Nb2AlC/Ge(110); ML-r²SCAN; interface energy: 0.43 J/m²